Properties predicted by machine learning for possibly hypothetical materials (not first-principles results):

## tetragonal SrMnRhGe$_2$ (I$\bar{4}$m2)
ML-DFT-r2SCAN results
wavelength (dip in reflectance): 555 nm

## calcium metagermanate garnet, point defect Li$_{Ca}$, in the growth environment that most promotes this defect
ML-r2SCAN with HSE06 band edges results
remark: further charges may be stable
formation energy with Fermi level at valence band top (charge +2): 0.70 eV

## Ca4Ag2O7 (P-3), at 300 K
ML-r2SCAN+U results
isochoric heat capacity: 2.46 MJ/(m³ K)

## NbPd3 on InAlP2(001)
ML-r2SCAN with HSE06 band edges results
remark: this method failed a lab check
hole barrier: 1.11 eV